Estimates, from a fitted model

For each compound: ML-estimated shear modulus [GPa]; ML-estimated volume per atom [Å³]; ML-estimated enthalpy of formation ΔH_f [eV/atom]
monoclinic Ba$_2$GeTe$_2$S$_2$ (space group P2$_1$/m) is 15 31.7 -1.47
cubic CrCoS (space group Fm$\bar{3}$m) is 70 12.76 -0.52
Hf0.2Ti0.8N0.94 is 190 10.12 -1.83
Zr$_5$CdSn$_3$ is 65 21.8 -0.67
AlZnCuSe$_3$ is 29 21.9 -0.82
Dy2FeGa2O7 is 63 12.08 -2.83
Gd$_2$PbAl$_2$O$_7$ is 90 12.03 -3.23
Hg$_3$V$_5$ is 51 16.04 0.06
Ti$_2$AlC$_{0.4}$N$_{0.6}$ is 120 13.28 -1.04
BaF3Na is 31 15.58 -3.71
LaMoPt is 31 21.1 -0.57
Tm2Zr2S7 is 40 21.5 -2.03
TaNbCr1.7W0.3O8 is 110 10.96 -2.70
Ga2V is 75 15.25 -0.21
La$_{0.6}$Nd$_{0.4}$F$_3$ is 40 13.95 -4.42
ZnTiCo2Sb2 is 56 17.35 -0.39